# Machine-learning estimates for known or invented materials (not simulated directly)

Q: What does ML-r²SCAN with HSE06 band edges give for Hfᵢ in monoclinic Hf₂SeN₂ (No. 6) (at the allowed chemical potentials that minimize its formation energy) (remark: further charges may be stable)?
A: The midgap formation energy is 3.99 eV.

Task: estimate the ML-r²SCAN with HSE06 band edges result for As_Te in trigonal BaLi₂Te₂ (No. 164) (at the allowed chemical potentials that minimize its formation energy) (remark: further charges may be stable).
Answer: midgap formation energy 0.73 eV

Q: What does an ML model of the study of a defect (r²SCAN, against HSE06's band edges) give for Eu_Ge in orthorhombic Ag₂GeS₃ (No. 36) (remark: further charges may be stable)?
A: The defect formation energy (DFE) with E_F at the center of the band gap, under defect-favoring growth conditions is 1.65 eV.

Q: What does ML-r²SCAN with HSE06 band edges give for Zn_Be in antifluorite Be₂C (at the allowed chemical potentials that minimize its formation energy) (remark: further charges may be stable)?
A: The midgap formation energy is 2.47 eV.

Task: estimate the ML-r²SCAN with HSE06 band edges result for V_Hg in orthorhombic HgAs (No. 61) (at the allowed chemical potentials that minimize its formation energy) (remark: further charges may be stable).
Answer: midgap formation energy 0.82 eV

Task: estimate the ML model of the study of a defect (r²SCAN+rVV10, against HSE06's band edges) result for In_Si in tetragonal SnZn₂SiP₄ (No. 82) (remark: further charges may be stable).
Answer: defect formation energy (DFE) with E_F at the center of the band gap, under defect-favoring growth conditions 0.31 eV

Task: estimate the ML-r²SCAN+rVV10 with HSE06 band edges result for Nd on Hg's site in HgCdSeS (R3m) (in the growth that favours it most) (remark: further charges may be stable).
Answer: midgap formation energy 1.10 eV

Q: What does ML-r²SCAN with HSE06 band edges give for Cr_Bi in monoclinic Mo₅Bi₁₄O₃₆ (No. 5) (at the allowed chemical potentials that minimize its formation energy) (remark: further charges may be stable)?
A: The midgap formation energy is 1.22 eV.

Task: estimate the ML-r²SCAN with HSE06 band edges result for Ag_Ge in trigonal GeO₂ (No. 152) (at the allowed chemical potentials that minimize its formation energy) (remark: further charges may be stable).
Answer: midgap formation energy 4.78 eV

Task: estimate the ML-r²SCAN with HSE06 band edges result for Cl_O in rhombohedral AlGa₃O₆ (No. 148) (at the allowed chemical potentials that minimize its formation energy) (remark: further charges may be stable).
Answer: midgap formation energy 2.05 eV

Q: What does ML-r²SCAN with HSE06 band edges give for Cl on S's site in SrZnS2 (P21/c) (in the growth that favours it most) (remark: further charges may be stable)?
A: The midgap formation energy is 0.50 eV.

Task: estimate the ML-r²SCAN with HSE06 band edges result for interstitial Ca in CaLu2O4 (Cmcm) (in the growth that favours it most) (remark: further charges may be stable).
Answer: midgap formation energy 1.10 eV

Q: What does ML-r²SCAN with HSE06 band edges give for Se_As in monoclinic RuTeAs (No. 14) (at the allowed chemical potentials that minimize its formation energy) (remark: further charges may be stable)?
A: The midgap formation energy is 0.36 eV.

Task: estimate the ML-r²SCAN+rVV10 with HSE06 band edges result for Ni on Ge's site in Ag2HgGeTe2S2 (C2) (in the growth that favours it most) (remark: further charges may be stable).
Answer: midgap formation energy 1.34 eV

Task: estimate the ML-r²SCAN with HSE06 band edges result for Oᵢ in orthorhombic Li₆O₄ (No. 57) (at the allowed chemical potentials that minimize its formation energy) (remark: further charges may be stable).
Answer: midgap formation energy 1.23 eV

Task: estimate the ML model of the study of a defect (r²SCAN+rVV10, against HSE06's band edges) result for interstitial H in SiS (Cmcm) (remark: further charges may be stable).
Answer: defect formation energy (DFE) with E_F at the center of the band gap, under defect-favoring growth conditions 1.71 eV